Surrogate-model predictions

{"formula": "TiO2", "sg": "I41/amd", "case": "W in interstitial configuration [+2], anatase", "xc": "ML-predicted r2SCAN", "energy barrier for diffusion (excluding formation) [eV]": 1.74}
{"formula": "In2O3", "sg": "Ia-3", "case": "Lu_In–V_In complex in charge state -3, bixbyite", "xc": "ML-predicted r2SCAN", "diffusion barrier [eV]": 2.53}
{"formula": "GaN", "sg": "P63mc", "case": "mobile interstitial O carrying total charge -2, wurtzite", "xc": "ML-r2SCAN", "activation energy for migration [eV]": 1.43}
{"formula": "polar orthorhombic HfO2", "case": "mobile interstitial Cu in the -1 charge state", "xc": "estimated r2SCAN", "activation energy for migration [eV]": 1.12}
{"formula": "cubic BN", "case": "La_B–V_B pair in the -3 charge state", "xc": "ML-predicted r2SCAN", "migration barrier [eV]": 3.91}
{"formula": "Al2O3", "case": "W_int, q = +4, corundum", "xc": "ML-predicted HSE06", "migration enthalpy [eV]": 4.17}
{"formula": "Y3Al5O12", "sg": "Ia-3d", "case": "N migration by the interstitial mechanism, garnet, charge +1", "xc": "ML-r2SCAN", "energy barrier for diffusion (excluding formation) [eV]": 1.09}
{"formula": "SiC", "case": "K_Si with a neighbouring V_Si in charge state +1, 4H", "xc": "ML-estimated HSE06", "long-range migration barrier [eV]": 5.24}
{"formula": "ZnS", "case": "-1 state of interstitial F, zinc-blende", "xc": "ML-estimated HSE06", "migration barrier [eV]": 1.13}
{"formula": "hafnon, HfSiO4", "case": "+3 state of Au in interstitial configuration", "xc": "surrogate r2SCAN", "diffusion barrier [eV]": 0.95}
{"formula": "zinc-blende BAs", "case": "Zr on B moving with a neighbouring V_B with charge 0", "xc": "surrogate HSE06", "migration energy [eV]": 4.06}
{"formula": "GaSb", "case": "interstitial Pd atom [0], zinc-blende", "xc": "ML-r2SCAN", "long-range migration barrier [eV]": 0.29}
{"formula": "zinc-blende GaP", "case": "N_P–V_P pair, q = -1", "xc": "ML-r2SCAN", "migration barrier [eV]": 2.67}
{"formula": "SnO", "sg": "P4/nmm", "case": "interstitial W atoms with charge +2, tetragonal", "xc": "ML-estimated HSE06", "energy barrier for diffusion (excluding formation) [eV]": 1.28}
{"formula": "MoS2", "sg": "P63/mmc", "case": "+2 state of interstitially diffusing Ni, bulk 2H", "xc": "surrogate r2SCAN", "migration barrier [eV]": 1.03}
{"formula": "SrTiO3", "sg": "I4/mcm", "case": "F in interstitial configuration [-1], tetragonal", "xc": "surrogate HSE06", "migration energy [eV]": 0.95}
{"formula": "Si", "case": "Ge interstitial carrying total charge -2, diamond-cubic", "xc": "estimated HSE06", "activation energy for migration [eV]": 0.78}
{"formula": "SnO2", "case": "Bi atom at an interstitial site in the +5 charge state, rutile", "xc": "ML-predicted r2SCAN", "hopping barrier for long-range diffusion [eV]": 1.72}
{"formula": "CoSi2", "case": "Pt_Si + V_Si complex, fluorite-type", "xc": "ML-estimated r2SCAN", "energy barrier for diffusion (excluding formation) [eV]": 1.91}